{"formula": "rhombohedral Li₂Mg₂O₃", "sg": "R3̄m", "xc": "ML-r²SCAN+U and HSE06", "electronic permittivity": 2.9}
{"formula": "cubic PtBiAs", "sg": "P2₁3", "xc": "ML-r2SCAN", "predicted band gap [eV]": 0.0}
{"formula": "ditantalum silicide/gallium arsenide (110) stack", "xc": "ML-r2SCAN", "interface energy [J/m²]": 1.4}
{"formula": "orthorhombic Cd₅In₅P₅Se₃S₂", "sg": "Pmn2₁", "xc": "ML-r²SCAN, quasi-harmonic to first order", "mean linear thermal expansion at 300 K by r2SCAN [10⁻⁶/K]": 5}
{"formula": "hexagonal Sc₅CaMg₃", "sg": "P6₃/mcm", "xc": "ML-r2SCAN", "formation energy [eV/atom]": 0.0}
{"formula": "monoclinic MnSn(PO₄)₂", "sg": "P2₁/m", "xc": "ML-r²SCAN+U and HSE06", "static dielectric constant": 7}
{"formula": "F-43m DyNiSb(110) on P63/mmc MoTe2(0001)", "xc": "ML-r²SCAN+rVV10", "remark": "this method failed a lab check", "work of separation [J/m²]": 0.8}
{"formula": "β-Al₀.₇₅In₀.₂₅GaO₃/β-(Al₀.₃₇₅Ga₀.₆₂₅)₂O₃ interface (substrate: β-Al₀.₇₅Ga₁.₂₅O₃(2̄01))", "xc": "an ML model of a dielectric-dependent hybrid + SOC", "remark": "this method failed a lab check", "electron barrier from the first layer into the second [eV]": 0.1}
{"formula": "B-terminated molybdenum diboride (0001)–nickel monoaluminide (110) interface", "xc": "ML-r²SCAN+rVV10", "remark": "this method failed a lab check", "work of separation [J/m²]": 3.3}
{"formula": "amorphous Ge₀.₂₈As₀.₀₄Se₀.₆₈", "xc": "ML-r²SCAN with HSE06's shift", "remark": "a learned potential made the glass; this method failed a lab check", "predicted Tauc gap [eV]": 1.7}
{"formula": "Mo3Be on amorphous Al2O3 with 4.5 O/nm² between them", "xc": "ML-r2SCAN", "remark": "a learned potential made the glass", "unrelaxed work of separation [J/m²]": 2.1}
{"formula": "monoclinic ScGa₂Al₆(111) slab", "sg": "C2/m", "xc": "ML-r2SCAN", "work function [eV]": 4.1}
{"formula": "hexagonal PbCoSiO₄(112̄0) slab", "sg": "P6₃", "xc": "ML-r²SCAN+U", "surface energy [J/m2]": 0.7}
{"formula": "single-layer titanium trisulfide in contact with iron(110)", "xc": "ML-r²SCAN+rVV10 with HSE06 band edges", "remark": "this method failed a lab check", "electron barrier [eV]": 0.1}
{"formula": "tetragonal Sr₄As₂O", "sg": "I4/mmm", "xc": "ML-HSE06 with spin-orbit coupling where it matters, averaged at 300 K, over all directions", "mean hole mass in HSE06 [mₑ]": 0.7}
{"formula": "tetragonal cobalt distannide (100) on an orthorhombic germanium selenide (100) substrate", "xc": "ML-r²SCAN+rVV10 with HSE06 band edges", "remark": "this method failed a lab check", "electron barrier [eV]": 0.7}
{"formula": "orthorhombic Sr₅Mg₄Zn", "sg": "C222", "xc": "ML-r2SCAN", "formation energy [eV/atom]": -0.1}
{"formula": "tetragonal Y₄Si₃SnO₄(112) slab", "sg": "P4/nmm", "xc": "ML-r2SCAN", "adsorption energy of H by r2SCAN [eV]": -0.4}
{"formula": "tetragonal YAg₂Pt₉", "sg": "P4/mmm", "xc": "ML-r2SCAN", "predicted band gap [eV]": 0.0}
{"formula": "amorphous Zn₀.₄₇Ga₀.₂₂Sn₀.₁₉Ge₀.₁₂O₁.₄₂", "xc": "ML-r2SCAN", "remark": "a learned potential made the glass", "static dielectric constant": 13}
{"formula": "InAsP (43.75% P)/ZnSTe (68.75% Te) interface (substrate: InP(001))", "xc": "ML-HSE06 + SOC", "remark": "this method failed a lab check", "hole barrier from the first layer into the second [eV]": 0.1}
{"formula": "PtSn2 on diamond(111)", "xc": "ML-r2SCAN", "interface energy [J/m²]": 3.8}
{"formula": "cubic LaIr₃", "sg": "Pm3̄m", "case": "La–Ir exchange defect, charge: 0", "xc": "ML-r2SCAN", "energy to exchange two nearby atoms [eV]": 2.9}
{"formula": "Cd3SeS2", "sg": "Fdd2", "case": "(010) surface", "xc": "ML-r²SCAN+rVV10", "surface energy [J/m2]": 0.5}